All results below come from a machine-learned surrogate that estimates what the named method would give; none is a calculation or measurement. Some random noise has been added.

Turning to the Cd(0001)-on-RhSi(001) (FeSi structure) interface carrying O at an areal density of 8.2 nm^-2 (remark: this method has passed no lab check, and failed one on pairs that react), the estimated r2SCAN+rVV10 relaxed work of separation amounts to 1.2 J/m².
Within estimated HSE06, the complex binding energy (sum of the two neutral formation energies minus that of the neutral pair) for one Sr atom in place of a host Cd atom directly beside the Au_i defect in zinc-blende CdTe comes to 0.32 eV.
Modelling one Cr atom in an interstitial position attached to a vacancy decorated with three In on adjacent substitutional sites in silicon (remark: all defects neutral) with estimated HSE06, one finds that the incremental interstitial binding energy is 1.42 eV.
Estimated relaxed work of separation (impurity left on the energetically preferred surface) for CuPd(110) bonded to delafossite-type PtCoO2(01-12) with 1.2e15 atoms/cm² of O in between (remark: this method has passed no lab check, and failed one on pairs that react) (estimated r2SCAN+rVV10): about 1.8 J/m2.
Estimated HSE06 binding energy for a defect pair in rutile SnO2 with one Pd atom in place of a host Sn atom next to Au substituting for Sn (remark: all defects neutral): 0.5 eV.
According to estimated HSE06, the neutral-state binding energy for one Sr atom in place of a host Ge atom and one Ag atom in place of a host Si atom in adjacent positions in the SiGe, ordered as zinc blende (the real alloy is random) lattice equals 1.75 eV.
Evaluating the trapping energy (energy released when the neutral cluster binds one more neutral interstitial) for a single Zr interstitial held at a vacant site bordered by three Al in substitutional positions in Ge (Fd-3m) with estimated HSE06 gives about 2.2 eV.
Note that the estimated r2SCAN bulk-to-interface segregation energy for interstitial N at the plane of contact between Bi and Ge(111) (remark: an idealized interface) is -0.3 eV.
Evaluating the impurity-modified work of separation for the interface between In(101) and β-YF3-type YF3(010) containing 0.27 ML of C (remark: not checked against measurements) with estimated r2SCAN gives about 0.4 J/m2.
The estimated r2SCAN data give the work of separation after relaxation for the In(101)/β-gallia-type Al2O3(100) interface after the addition of S impurities at 1.2e15 cm⁻² (remark: not checked against measurements) as 0.0 J/m2.
For the 1NN complex of substitutional Pd with the Sc interstitial in Si (Fd-3m), the estimated HSE06 pair binding strength (energy by which the neutral pair lies below its separate neutral constituents) is 2.0 eV.
Next is Rh(111) on olivine-type BeAl2O4(100) with 0.27 ML of N between them (remark: this method failed a lab check: a work of adhesion's change between two substrates), where estimated r2SCAN+rVV10 puts the separation energy per unit area (after relaxation, impurity kept on the side that minimizes the energy) at 1.41 J/m².
As for a single Nb interstitial added to a complex of one vacancy and four N on adjoining lattice sites in Si (remark: all defects neutral), the incremental interstitial binding energy with estimated HSE06 comes out at about 0.20 eV.
Evaluating the relaxed separation work (lower of the values for leaving the impurity on the film or on the substrate) for Ru(0001) on SrO(001) (rock salt structure) with N at a coverage of 0.73 ML where the two meet (remark: not checked against measurements) with estimated r2SCAN gives 0.6 J/m².
With estimated r2SCAN, the interfacial work of separation (both surfaces relaxed, impurity retained by the one that binds it more strongly) for the Ag(111)/TiO2(110) (rutile structure) interface after the addition of 9.6e14 atoms/cm² of O (remark: not checked against measurements) is about 0.7 J/m².
